Rough figures, taken from calculations and perturbed at random

At the approximate HSE06 level, the Zn_Ga-V_Ga complex in wurtzite GaN (remark: Zn_Ga–v_Ga can rearrange into a lower defect) shows a binding energy (positive if they attract) (Zn_Ga(-1) + v_Ga(-1) → Zn_Ga–v_Ga(-2)) of -0.56 eV.
At the approximate HSE06 level, the +2 state of Ta interstitial in Y2O3 [Ia-3] (bixbyite, unpaired electrons: 3) (remark: If the spin changes on the way, to 1 unpaired electrons, the barrier in r2SCAN could be as low as 2.12 eV; If the spin changes on the way, to 1 unpaired electrons, the barrier in HSE06 could be as low as 2.26 eV) shows a kinetic barrier to long-range diffusion (in all three dimensions) of 2.48 eV.
According to approximate HSE06, the 1NN complex of a single Mg atom replacing Si with C occupying one Si site in quartz (SiO2) [P3221] (remark: the host may rearrange around C_Si–Mg_Si(+1); C_Si–Mg_Si can rearrange into a lower defect) has a transition level above valence band (+1/0) of 1.5 eV.
At the approximate HSE06 level, Au on Si's site next to Ga on Si's site in silicon shows a 0/-1 ionization level above the VBM of 0.87 eV.
According to approximate HSE06, Mg on Ti's site next to interstitial H in rutile TiO2 (remark: sensitive to the host's soft mode; the host may rearrange around Mg_Ti–H_i(+1)) has a pair binding energy (Mg_Ti(0) + H_i(+1) → Mg_Ti–H_i(+1)) of 0.44 eV.
At the approximate HSE06 level, the P_Si-V_O pair in ZrSiO4 [I41/amd] shows a transition level for 0/-1 relative to the VBM of 5.29 eV.
According to approximate HSE06, the 1NN complex of Nb occupying one Hf site with Mg on the Hf sublattice in monoclinic HfO2 has an energy of the -1/-2 transition below the conduction band bottom of 1.41 eV.
At the approximate HSE06 level, the Mg_Al-V_Al pair in α-Al2O3 (remark: Mg_Al–v_Al(+2) can rearrange into a lower defect; the host may rearrange around Mg_Al–v_Al(+2); Mg_Al–v_Al(+1) can rearrange into a lower defect; the host may rearrange around Mg_Al–v_Al(+1); Mg_Al–v_Al can rearrange into a lower defect) shows a thermodynamic charge transition level (+2/+1) from the valence band of 0.4 eV.
At the approximate HSE06 level, Mg on the Hf sublattice and the V_O defect side by side in HfZrO4 [Pc] (an ordered alloy) shows a binding energy (positive if they attract) (Mg_Hf(-2) + v_O(0) → Mg_Hf–v_O(-2)) of -0.08 eV.
According to approximate HSE06, a vacancy left by a missing W atom next to a single W vacancy in 2H-WS2 [P63/mmc] (remark: v_W–v_W(-2) may not be converged) has a binding energy for v_W(-1) + v_W(-1) → v_W–v_W(-2) of 1.55 eV.
According to approximate HSE06, the Mg_Si-F_i pair in 4H-SiC [P63mc] has a pair binding energy at total charge -1 of 2.31 eV.
At the approximate HSE06 level, Ga on Al's site next to Ga on Al's site in wurtzite AlN [P63mc] shows a complex binding energy with E_F at the conduction band's bottom of -0.15 eV.
According to approximate HSE06, a vacancy left by a missing As atom and one Si atom in place of a host Ga atom on neighbouring sites in In0.5Ga0.5As, with In and Ga in alternate (001) planes (the real alloy is mostly random) has an association energy for Si_Ga(+1) + v_As(+1) + e⁻ → Si_Ga–v_As(+1) of -0.14 eV.
According to approximate HSE06, Sr occupying one La site as a nearest neighbour of substitutional Si on the La site in hexagonal La2O3 has a binding energy of the neutral pair of 4.71 eV.
According to approximate HSE06, the O_N-V_N complex in bulk hexagonal BN (remark: O_N–v_N(+1) has rearranged away from the named sites; O_N–v_N can rearrange into a lower defect) has a binding energy (positive if they attract) (O_N(+1) + v_N(0) → O_N–v_N(+1)) of -0.17 eV.
At the approximate HSE06 level, the nearest-neighbour configuration of an empty N lattice site and Al at a site normally held by Si in Si2N2O [Cmc21] (remark: Al_Si–v_N can rearrange into a lower defect) shows a E(0/-1) − E_VBM of 3.94 eV.
According to approximate HSE06, the P vacancy with one O atom in place of a host P atom as its nearest neighbour in zinc-blende GaP (remark: O_P–v_P(-1) can rearrange into a lower defect; the host may rearrange around O_P–v_P(-1); O_P–v_P(-2) can rearrange into a lower defect; O_P–v_P can rearrange into a lower defect) has a -1/-2 charge-state transition energy above the VBM of 2.03 eV.
At the approximate HSE06 level, substitutional Al on the Si site immediately neighbouring the Ti-on-Hf substitution in hafnon (HfSiO4) shows a stabilization energy of the pair in Al_Si(+1) + Ti_Hf(+1) → Al_Si–Ti_Hf(+2) of 0.11 eV.
According to approximate HSE06, an empty O lattice site next to a single Cl atom replacing O in m-ZrO2 has a binding energy associated with Cl_O(0) + v_O(-1) → Cl_O–v_O(-1) of 0.33 eV.
According to approximate HSE06, substitutional Re on the W sublattice in 2H-WSe2 [P63/mmc] (remark: the donor level of Re_W is probably too deep) has a +1/0 ionization level above the VBM of 1.22 eV.
At the approximate HSE06 level, the -1 state of Au interstitial in ZnTe [F-43m] (zinc-blende) shows an activation energy for migration (in all three dimensions) of 1.09 eV.
At the approximate HSE06 level, a complex of substitutional Na on the Sn site and a single Y atom replacing Sn at nearest-neighbour separation in litharge-type SnO shows a binding energy (positive if they attract) (Fermi level at mid-gap) of 0.15 eV.
According to approximate HSE06, the first-neighbour pair formed by one N atom in place of a host O atom and the Al_Ge substitutional defect in quartz-type GeO2 has a (0/-1) level measured from the valence band maximum of 3.02 eV.
At the approximate r2SCAN level, diffusing Mo interstitials [0] in Ge [Fd-3m] (diamond-cubic) (remark: At the highest saddle the closed shell isn't the lowest electronic state; If the spin changes on the way, to 2 unpaired electrons, the barrier in r2SCAN in the smaller cell could be as low as 0.80 eV; If the spin changes on the way, to 4 unpaired electrons, the barrier in r2SCAN could be as low as 0.80 eV; If the spin changes on the way, to 4 unpaired electrons, the barrier in HSE06 could be as low as 0.87 eV) shows a migration barrier (in all three dimensions) of 1.22 eV.